Predictions of a model fitted to DFT for materials that may not exist (not calculations):

With ML-r²SCAN+rVV10, we obtain for amorphous Si78Ca14B8 oxynitride with 56% N (remark: a learned potential made the glass) a formation energy of -1.88 eV/atom.

With ML-r²SCAN+rVV10, we obtain for amorphous Hf<sub>0.47</sub>Zr<sub>0.26</sub>La<sub>0.27</sub>O<sub>x</sub> (remark: a learned potential made the glass) a formation energy of -3.75 eV/atom.

Calculations on amorphous Te72Cr12Zr9Hf7 oxide with ML-r²SCAN+rVV10 (remark: a learned potential made the glass) yield a formation energy of -1.63 eV/atom.

With ML-r²SCAN+rVV10, we obtain for amorphous Al48La41Zr11 oxide (remark: a learned potential made the glass) a formation energy of -3.52 eV/atom.

Calculations on amorphous Y<sub>0.53</sub>Mg<sub>0.47</sub>O<sub>x</sub> with ML-r²SCAN+rVV10 (remark: a learned potential made the glass) yield a formation energy of -3.38 eV/atom.

Calculations on amorphous Co<sub>0.92</sub>Y<sub>0.08</sub> with ML-r2SCAN meta-GGA (remark: a learned potential made the glass) yield a formation energy of 0.05 eV/atom.

With ML-r²SCAN+rVV10, we obtain for amorphous Se<sub>0.49</sub>S<sub>0.39</sub>Ga<sub>0.12</sub> (remark: a learned potential made the glass) a formation energy of -0.08 eV/atom.

With ML-r²SCAN+rVV10, we obtain for amorphous S<sub>0.78</sub>As<sub>0.15</sub>Ag<sub>0.07</sub> (remark: a learned potential made the glass) a formation energy of 0.07 eV/atom.

Calculations on amorphous Mo<sub>0.68</sub>Ti<sub>0.18</sub>Zr<sub>0.14</sub> with ML-r2SCAN meta-GGA (remark: a learned potential made the glass) yield a formation energy of 0.20 eV/atom.

With ML-r²SCAN+rVV10, we obtain for amorphous In<sub>0.66</sub>Sn<sub>0.28</sub>Si<sub>0.06</sub>O<sub>x</sub> (remark: a learned potential made the glass) a formation energy of -1.85 eV/atom.

With ML-r2SCAN meta-GGA, we obtain for amorphous N<sub>0.48</sub>Ni<sub>0.38</sub>P<sub>0.14</sub> (remark: a learned potential made the glass) a formation energy of -0.03 eV/atom.

With ML-r2SCAN meta-GGA, we obtain for amorphous Zr<sub>0.45</sub>Ca<sub>0.22</sub>Y<sub>0.17</sub>Ta<sub>0.16</sub> (remark: a learned potential made the glass) a formation energy of 0.26 eV/atom.

With ML-r²SCAN+rVV10, we obtain for amorphous Lu66Hf25Zn9 oxide (remark: a learned potential made the glass) a formation energy of -3.58 eV/atom.

With ML-r²SCAN+rVV10, we obtain for amorphous Al53B19Zr14Si14 oxynitride with 40% N (remark: a learned potential made the glass) a formation energy of -2.32 eV/atom.

With ML-r²SCAN+rVV10, we obtain for amorphous Mg<sub>0.64</sub>Nb<sub>0.36</sub>O<sub>x</sub> (remark: a learned potential made the glass) a formation energy of -2.93 eV/atom.

With ML-r²SCAN+rVV10, we obtain for amorphous Ta13Y2Se81Te4 (remark: a learned potential made the glass) a formation energy of -0.29 eV/atom.

Calculations on amorphous Te<sub>0.61</sub>Ga<sub>0.15</sub>Si<sub>0.15</sub>Ge<sub>0.09</sub> with ML-r²SCAN+rVV10 (remark: a learned potential made the glass) yield a formation energy of -0.08 eV/atom.

Calculations on amorphous Cu<sub>0.33</sub>P<sub>0.28</sub>Co<sub>0.27</sub>W<sub>0.12</sub> with ML-r2SCAN meta-GGA (remark: a learned potential made the glass) yield a formation energy of -0.08 eV/atom.

With ML-r²SCAN+rVV10, we obtain for amorphous Se86Al14 oxynitride with 45% N (remark: a learned potential made the glass) a formation energy of -0.77 eV/atom.

Calculations on amorphous silicon lanthanum hafnium oxynitride (Si<sub>0.55</sub>La<sub>0.24</sub>Hf<sub>0.21</sub>O<sub>1.663</sub>N<sub>0.145</sub>) with ML-r²SCAN+rVV10 (remark: a learned potential made the glass) yield a formation energy of -3.17 eV/atom.

With ML-r2SCAN meta-GGA, we obtain for amorphous C52Nb48 (remark: a learned potential made the glass) a formation energy of -0.21 eV/atom.

With ML-r²SCAN+rVV10, we obtain for amorphous Se<sub>0.36</sub>Te<sub>0.27</sub>S<sub>0.19</sub>Ge<sub>0.18</sub> (remark: a learned potential made the glass) a formation energy of -0.09 eV/atom.

Calculations on amorphous Zr<sub>0.55</sub>B<sub>0.45</sub> with ML-r2SCAN meta-GGA (remark: a learned potential made the glass) yield a formation energy of -0.38 eV/atom.

With ML-r²SCAN+rVV10, we obtain for amorphous In<sub>0.46</sub>Zn<sub>0.37</sub>Ge<sub>0.17</sub>O<sub>x</sub> (remark: a learned potential made the glass) a formation energy of -1.71 eV/atom.